ML estimates:

ML-r2SCAN meta-GGA gives the (0001) surface plane of rhombohedral CsDyS2 (space group R-3m) a surface energy per unit area of 0.4 J m⁻².

ML-r2SCAN+rVV10 with HSE06 band edges gives Pnma SrRuO3(100) on I-42d CuGaS2(110) (remark: this method failed a lab check) an n-type barrier height of 1.3 eV.

ML-r2SCAN meta-GGA predicts that tetragonal Hf2Fe5GaB2 (space group P4/mbm) has an electrical resistivity at 300 K of 61 μΩ-cm.

ML-r2SCAN+rVV10 gives a-Ge32Se28Te40 (remark: a learned potential made the glass) a mass per unit volume of 4.9 g/cm³.

ML-r2SCAN meta-GGA gives a-Ge21Se52Sn27 (remark: a learned potential made the glass) a zero-frequency dielectric constant of 27.

ML-r2SCAN+rVV10 gives a SrMg2Sb2(0001) (P-3m1)/BeTe(110) (F-43m) junction (remark: this method failed a lab check) a work of separation of 0.3 J m⁻².

ML-r2SCAN meta-GGA predicts that the (312) surface of Nb6MoBi (space group Pm-3) has a WF of 3.8 eV.

ML-r2SCAN meta-GGA gives the (112) surface of Y3BW4Se16 (space group C2/m) an E_vac − E_VBM of 5.4 eV.

ML-r2SCAN meta-GGA gives tetragonal Pt2MgIn (space group P4/mmm) a predicted band gap of 0.0 eV.

ML-r2SCAN+rVV10 gives the (100) surface plane of orthorhombic GdSi2Br3Cl6 (space group Pnma) a surface energy per unit area of 0.1 J m⁻².

ML-r2SCAN+rVV10 predicts that a RuO2(110) (P4_2/mnm)/CoF2(100) (P4_2/mnm) junction, lattice match 4 (remark: this method failed a lab check) has a work of separation of 1.7 J m⁻².

ML-r2SCAN meta-GGA gives HfLa on amorphous HfO2 (remark: a learned potential made the glass) a rigid work of separation of 3.0 J m⁻².

ML-r2SCAN+rVV10 with HSE06 band edges gives the Ta3N5(001) (Cmcm)/Zr3GeO8(101) (I-42m) interface a valence band offset (film relative to the substrate) of 2.0 eV.

an ML model of the study of a defect (r2SCAN, against HSE06's band edges) gives S at the N position in trigonal GaAlN2 (space group P3m1) (remark: further charges may be stable) a defect formation energy (DFE) with E_F at the center of the band gap, under defect-favoring growth conditions of 1.4 eV.

ML-r2SCAN meta-GGA predicts that the (001) surface plane of tetragonal YCoNiB2 (space group I-4m2) has a WF of 2.3 eV.

ML-r2SCAN meta-GGA gives the (02-21) surface plane of rhombohedral La2MgNi9 (space group R3m) a surface energy per unit area of 1.6 J m⁻².

ML-r2SCAN+rVV10 gives the (100) surface plane of monoclinic Na2PSe2S (space group C2/m) (from the bulk band edges) an E_vac − E_VBM of 5.2 eV.

an ML model of the study of a defect (r2SCAN, against HSE06's band edges) predicts that an interstitial Cu atom in rhombohedral Y3InO6 (space group R-3) (remark: further charges may be stable) has a defect formation energy (DFE) with E_F at the center of the band gap, under defect-favoring growth conditions of 2.2 eV.

ML-r2SCAN with HSE06 band edges gives the Ge(111)–YZn interface (remark: this method failed a lab check) an n-type barrier height of 0.4 eV.

ML-r2SCAN+rVV10 gives amorphous Hf47Zr28Al25 oxynitride with 15% N (remark: a learned potential made the glass) a mass per unit volume of 7.2 g/cm³.

ML-r2SCAN+rVV10 predicts that triclinic BaAg2GeTe3S (space group P1) has a bulk modulus K of 32 GPa.

ML-r2SCAN+rVV10 with HSE06 band edges gives Cd(0001) on Sb2O3(100) (valentinite structure) an n-type barrier height of 1.0 eV.

ML-r2SCAN meta-GGA gives orthorhombic UTi3InGa3Co2 (space group Cmmm) a plasma frequency of 2.0 eV.

ML-r2SCAN meta-GGA predicts that a dilute Ba solute in Mg (space group I-43m) has a solution energy relative to the elemental solute of 1.1 eV.

ML-r2SCAN+rVV10 gives HfTi3C4 (space group P-6) a shear elastic modulus of 181 GPa.

ML-r2SCAN+rVV10 with HSE06 band edges predicts that Au(111) (Fm-3m) on a La2O2S(01-11) (P-3m1) substrate (remark: this method failed a lab check) has an n-type barrier height of 2.2 eV.

ML-r2SCAN+rVV10 gives amorphous Si61Zr24Ge15 oxide (remark: a learned potential made the glass) a mass per unit volume of 3.1 g/cm³.

ML-r2SCAN+rVV10 gives a-HfO2-Sc2O3-SiO2 (18.9 mol% SiO2 and 11.1 mol% Sc2O3, balance HfO2) (remark: a learned potential made the glass) a mass per unit volume of 7.3 g/cm³.

ML-r2SCAN meta-GGA predicts that monazite-type NdAsO4 (at a temperature of 300 K) has a lattice thermal conductivity κ_l in the absence of isotopic disorder of 3.2 W/m·K.

ML-r2SCAN meta-GGA predicts that tetragonal Mg12Zn3Ni2Ag (space group I4mm) has a plasma frequency of 5.4 eV.

ML-r2SCAN+U gives the (150) surface of SrFeBr4 (space group Cmc21) (from the bulk band edges) an E_vac − E_VBM of 6.5 eV.

ML-r2SCAN+rVV10 with HSE06 band edges predicts that a Rh-on-Ti antisite defect in half-Heusler TiRhBi (Δμ at the growth limit of lowest defect ΔH_f) (remark: further charges may be stable) has a formation energy with the Fermi level at midgap of 1.4 eV.